# Properties predicted by machine learning for materials that may not exist (not calculations)

ML-r²SCAN+U gives YTh2O2Se3 in I4/mmm, tetragonal an Im ε_inter at ħω = 1.25 eV of 0.94. ML-r²SCAN+rVV10 gives ordered Pt5Te0.5S1.5 in P1, triclinic an Im ε_inter at ħω = 1.25 eV of 35.1. ML-DFT (r2SCAN) gives KZrSc3Pd2Au in Pm an Im ε_inter at ħω = 1.25 eV of 23.4. ML-DFT (r2SCAN) predicts that Co4AlS8 in P4/nmm has an Im ε_inter at ħω = 1.25 eV of 8.6. ML-DFT (r2SCAN) predicts that La2NiSnN in P21/m, monoclinic has an Im ε_inter at ħω = 1.25 eV of 14.6. ML-DFT (r2SCAN) gives Ti5AlAs2 in I4/mcm an Im ε_inter at ħω = 1.25 eV of 29.3. ML-DFT (r2SCAN) gives Hf2B2Rh11Pb6 in P4/mbm, tetragonal an Im ε_inter at ħω = 1.25 eV of 29.2. ML-DFT (r2SCAN) gives Sc2YGa4 in Immm, orthorhombic an Im ε_inter at ħω = 1.25 eV of 22.9. ML-DFT (r2SCAN) gives Fe4NiAs in I422, tetragonal an Im ε_inter at ħω = 1.25 eV of 31.5. ML-DFT (r2SCAN) predicts that Ca6Mg9Ga7Au3 in Immm has an Im ε_inter at ħω = 1.25 eV of 26.6. ML-DFT (r2SCAN) gives SrTa6Bi5 in R-3m, rhombohedral an Im ε_inter at ħω = 1.25 eV of 21.4. ML-DFT (r2SCAN) gives BaSrCo4Si2C2 in P63/mmc, hexagonal an Im ε_inter at ħω = 1.25 eV of 19.8. ML-DFT (r2SCAN) gives Sr4Pd2Cu in R-3m, rhombohedral an Im ε_inter at ħω = 1.25 eV of 19.6. ML-r²SCAN+rVV10 gives Ba2SiAsSc in Pmmn, orthorhombic an Im ε_inter at ħω = 1.25 eV of 8.9. ML-DFT (r2SCAN) gives Rh6CuGa5 in Cmmm, orthorhombic an Im ε_inter at ħω = 1.25 eV of 23.1. ML-DFT (r2SCAN) predicts that Sr2Pt6GeP in C2/m, monoclinic has an Im ε_inter at ħω = 1.25 eV of 23.2. ML-DFT (r2SCAN) predicts that Zr8HSe4O3 in R-3m has an Im ε_inter at ħω = 1.25 eV of 27.1. ML-DFT (r2SCAN) gives La2Co5PdPt6 in P3m1 an Im ε_inter at ħω = 1.25 eV of 36.9. ML-DFT (r2SCAN) predicts that LuTe2 in P-3m1, trigonal has an Im ε_inter at ħω = 1.25 eV of 5.35. ML-DFT (r2SCAN) predicts that Hf8Zn7InFe8 in I4mm has an Im ε_inter at ħω = 1.25 eV of 30.4. ML-DFT (r2SCAN) gives Y2Rh4GaSi3 in P-4m2 an Im ε_inter at ħω = 1.25 eV of 27.3. ML-DFT (r2SCAN) gives Y2Ni3MgSi4 in P-4m2 an Im ε_inter at ħω = 1.25 eV of 16.5. ML-DFT (r2SCAN) gives OsV5 in Cmmm an Im ε_inter at ħω = 1.25 eV of 33.4. ML-DFT (r2SCAN) gives Fe3NiSn3Pt3 in P63/mmc, hexagonal an Im ε_inter at ħω = 1.25 eV of 29.1. ML-DFT (r2SCAN) gives Sr8Sc2Te in C2/m an Im ε_inter at ħω = 1.25 eV of 18.1. ML-DFT (r2SCAN) predicts that CaGa8 in I4/mmm, tetragonal has an Im ε_inter at ħω = 1.25 eV of 74. ML-DFT (r2SCAN) gives Fe2Pd9Al in P4/mmm an Im ε_inter at ħω = 1.25 eV of 44.8. ML-DFT (r2SCAN) gives Sn2ZnSb in P4/mmm an Im ε_inter at ħω = 1.25 eV of 46.7. ML-DFT (r2SCAN) gives Sr2Ga2Sn3 in C2/m, monoclinic an Im ε_inter at ħω = 1.25 eV of 28.5. ML-DFT (r2SCAN) gives Fr4Pa3O10 in I4/mmm, tetragonal an Im ε_inter at ħω = 1.25 eV of 0.84. ML-DFT (r2SCAN) predicts that CrMnGaC in P63mc, hexagonal has an Im ε_inter at ħω = 1.25 eV of 28.9. ML-DFT (r2SCAN) predicts that HfZrNi18Bi4 in Pmma, orthorhombic has an Im ε_inter at ħω = 1.25 eV of 41.8.